Sn(101) (I4_1/amd) on top of Ta3N5(110) (Cmcm) was studied in ML-r²SCAN+rVV10 (remark: this method failed a lab check), where its work of separation equals 0.89 J/m^2.

Within ML-r²SCAN+rVV10, AgCoO2(0001) (P6_3/mmc) on top of Ti(0001) (P6_3/mmc) (remark: this method failed a lab check) is found to have a work of separation of 3.78 J/m^2.

Zr5Te4(110) (I4/m) on top of Ca3SnO(100) (Pm-3m) was studied in ML-r²SCAN+rVV10 (remark: this method failed a lab check), where its work of separation equals 0.85 J/m^2.

In(001) (I4/mmm) on top of Nb(110) (Im-3m) was studied in ML-r²SCAN+rVV10 (remark: this method failed a lab check), where its work of separation equals 2.63 J/m^2.

Within ML-r²SCAN+rVV10, SrHfO3(010) (Pnma) on top of RhTe(10-10) (P6_3/mmc) (remark: this method failed a lab check) is found to have a work of separation of 0.55 J/m^2.

SrTiO3(100) (Pm-3m) on top of ZnS(110) (F-43m) was studied in ML-r²SCAN+rVV10 (remark: this method failed a lab check), where its work of separation equals 0.68 J/m^2.

YSb(100) (Fm-3m) on top of Si(100) (Fd-3m) was studied in ML-r²SCAN+rVV10 (remark: this method failed a lab check), where its work of separation equals 1.30 J/m^2.

TmTl(110) (Pm-3m) on top of Rh(110) (Fm-3m) was studied in ML-r²SCAN+rVV10 (remark: this method failed a lab check), where its work of separation equals 4.28 J/m^2.

Within ML-r²SCAN+rVV10, NiB(010) (Cmcm) on top of SrN2O6(111) (Pa-3) (remark: this method failed a lab check) is found to have a work of separation of 0.37 J/m^2.

ZnGeAs2(110) (I-42d) on top of AgAlTe2(101) (I-42d), coincidence cell 2 was studied in ML-r²SCAN+rVV10 (remark: this method failed a lab check), where its work of separation equals 0.53 J/m^2.

Within ML-r²SCAN+rVV10, TiB(001) (Pnma) on top of W2C(101) (Pbcn) (remark: this method failed a lab check) is found to have a work of separation of 5.57 J/m^2.

Pm-3m NbIr3(110) on F-43m SiGe(110) was studied in ML-r²SCAN+rVV10 (remark: this method failed a lab check), where its work of separation equals 4.70 J/m^2.

Within ML-r²SCAN+rVV10, SrPd5(0001) (P6/mmm) on top of FeGa3(001) (P4_2/mnm) (remark: this method failed a lab check) is found to have a work of separation of 3.79 J/m^2.

Within ML-r²SCAN+rVV10, Pm-3m ScAl3(111) on Cc Cu2SiS3(010) (remark: this method failed a lab check) is found to have a work of separation of 1.36 J/m^2.

C(0001) (P6_3/mmc) on top of Ni3Sn4(20-1) (C2/m), coincidence cell 2 was studied in ML-r²SCAN+rVV10 (remark: this method failed a lab check), where its work of separation equals 0.35 J/m^2.

LaNbO4(010) (C2/c) on top of Ba2BiSbO6(11-20) (R-3) was studied in ML-r²SCAN+rVV10 (remark: this method failed a lab check), where its work of separation equals 1.05 J/m^2.